Estimates, from a fitted model

# ML-estimated band gap [eV]; ML-estimated shear modulus [GPa]
Sn0.94Co0.06O2: 3.65 100
Sr2B5PH2S13: 3.33 14
LiZn2BO3Cl2: 6.29 16
Ce2Tl2Ag2Sn2S9: 1.69 19
Sn0.14Te0.15Sr0.86S0.85: 2.57 30
Rb4Ge3PbI12: 1.51 6.3
Tl2Gd4K4S9 (No. 12): 2.83 23
CeCu0.95Au0.05Se2: 1.52 30
CaZrO0.6S2.4: 2.45 41
C2/m BaRu2Se4: 0.38 23
Li0.12YCu2.88S3: 1.78 34
GeS0.57Se0.43: 1.38 21
Be3As2: 1.33 55
SiPHO4: 8.04 27
KYGeO4: 5.38 38
LuMnO2.8Se0.2: 3.03 60